Surrogate-model predictions

Task: estimate the ML-r2SCAN+rVV10 result for SnNb2O6(100) with a Ru2Si(010) overlayer (remark: this method failed a lab check).
Answer: W_sep 0.97 J/m^2

Task: estimate the ML-r2SCAN+rVV10 result for Ag2SiO3(010) with an YSF(10-10) overlayer, lattice match 2 (remark: this method failed a lab check).
Answer: W_sep 1.17 J/m^2

Q: What does ML-r2SCAN+rVV10 give for LiH(100) with an In(001) overlayer, lattice match 2 (remark: this method failed a lab check)?
A: The W_sep is 0.35 J/m^2.

Q: What does ML-r2SCAN+rVV10 give for Fd-3m MgAl2O4(100) on Fm-3m CaF2(111) (remark: this method failed a lab check)?
A: The W_sep is 1.50 J/m^2.

Task: estimate the ML-r2SCAN+rVV10 result for InGaAs2(112) [zincblende (110)] with a CuInS2(101) overlayer (remark: this method failed a lab check).
Answer: W_sep 0.87 J/m^2

Q: What does ML-r2SCAN+rVV10 give for RuSb2(010) with a MgAl2O4(110) overlayer (remark: this method failed a lab check)?
A: The W_sep is 0.75 J/m^2.

Task: estimate the ML-r2SCAN+rVV10 result for Fm-3m Pt(110) on P21/c SrNb2O6(010) (remark: this method failed a lab check).
Answer: W_sep 1.35 J/m^2

Task: estimate the ML-r2SCAN+rVV10 result for BiTaO4(010) with a Bi(0001) overlayer (remark: this method failed a lab check).
Answer: W_sep 0.29 J/m^2

Q: What does ML-r2SCAN+rVV10 give for I4/mcm CuAl2(211) on P41212 SiO2(100) (remark: this method failed a lab check)?
A: The W_sep is 2.41 J/m^2.

Task: estimate the ML-r2SCAN+rVV10 result for CaNb2O4(010) with a TiN(100) overlayer (remark: this method failed a lab check).
Answer: W_sep 0.86 J/m^2

Task: estimate the ML-r2SCAN+rVV10 result for BiOI(001) with a KBr(100) overlayer (remark: this method failed a lab check).
Answer: W_sep 0.19 J/m^2

Q: What does ML-r2SCAN+rVV10 give for tetragonal PbTiO3(100) with a NaCl(100) overlayer (remark: this method failed a lab check)?
A: The W_sep is 0.81 J/m^2.

Task: estimate the ML-r2SCAN+rVV10 result for tetragonal HfO2(100) with a Nb2B3(010) overlayer (remark: this method failed a lab check).
Answer: W_sep 2.30 J/m^2

Q: What does ML-r2SCAN+rVV10 give for P63/mmc Mg(0001) on Fd-3m Mg2GeO4(111) (remark: this method failed a lab check)?
A: The W_sep is 2.69 J/m^2.

Q: What does ML-r2SCAN+rVV10 give for BaO(100) with a WSi2(001) overlayer, lattice match 2 (remark: this method failed a lab check)?
A: The W_sep is 1.17 J/m^2.

Q: What does ML-r2SCAN+rVV10 give for Ag2BaGeS4(110) with a hexagonal MoTe2(0001) overlayer (remark: this method failed a lab check)?
A: The W_sep is 0.34 J/m^2.

Q: What does ML-r2SCAN+rVV10 give for P-3m1 BaMg2P2(0001) on Cmcm Ta3N5(001) (remark: this method failed a lab check)?
A: The W_sep is 1.74 J/m^2.

Task: estimate the ML-r2SCAN+rVV10 result for tetragonal ZrO2(100) with an InSe(0001) (P63/mmc) overlayer (remark: this method failed a lab check).
Answer: W_sep 0.40 J/m^2

Task: estimate the ML-r2SCAN+rVV10 result for InPO4(001) with a Ta2B(001) overlayer (remark: this method failed a lab check).
Answer: W_sep 3.01 J/m^2

Task: estimate the ML-r2SCAN+rVV10 result for Fm-3m TiN(100) on P21/m In6S7(001) (remark: this method failed a lab check).
Answer: W_sep 0.82 J/m^2

Q: What does ML-r2SCAN+rVV10 give for Ta3N5(110) with a SrPd5(0001) overlayer (remark: this method failed a lab check)?
A: The W_sep is 2.12 J/m^2.

Task: estimate the ML-r2SCAN+rVV10 result for Fm-3m MnS(100) on Fm-3m CaO(100) (remark: this method failed a lab check).
Answer: W_sep 0.70 J/m^2

Q: What does ML-r2SCAN+rVV10 give for tetragonal YSi2(001) with a Mg(10-10) overlayer (remark: this method failed a lab check)?
A: The W_sep is 1.60 J/m^2.

Task: estimate the ML-r2SCAN+rVV10 result for LaMg3(111) with a TiN(100) overlayer (remark: this method failed a lab check).
Answer: W_sep 1.56 J/m^2

Task: estimate the ML-r2SCAN+rVV10 result for Au(111) with a NdZn(111) overlayer (remark: this method failed a lab check).
Answer: W_sep 2.90 J/m^2

Task: estimate the ML-r2SCAN+rVV10 result for CsS(011) with a Li(110) overlayer (remark: this method failed a lab check).
Answer: W_sep 0.55 J/m^2

Task: estimate the ML-r2SCAN+rVV10 result for GaAs(110) with a TiAl3(112) overlayer (remark: this method failed a lab check).
Answer: W_sep 1.51 J/m^2

Task: estimate the ML-r2SCAN+rVV10 result for BaCO3(100) with a CdZnTe2(100) [zincblende (110)] overlayer (remark: this method failed a lab check).
Answer: W_sep 0.42 J/m^2

Q: What does ML-r2SCAN+rVV10 give for P-6m2 MoP(10-11) on P-3m1 CaMg2As2(0001) (remark: this method failed a lab check)?
A: The W_sep is 1.66 J/m^2.

Q: What does ML-r2SCAN+rVV10 give for LaZn5(10-10) with a Co2MnSi(211) overlayer, lattice match 3 (remark: this method failed a lab check)?
A: The W_sep is 3.32 J/m^2.

Q: What does ML-r2SCAN+rVV10 give for LaCu2(10-11) with an Os(10-10) overlayer (remark: this method failed a lab check)?
A: The W_sep is 3.80 J/m^2.

Task: estimate the ML-r2SCAN+rVV10 result for P63/mmc Ru(10-10) on I-42d CuInS2(101) (remark: this method failed a lab check).
Answer: W_sep 2.47 J/m^2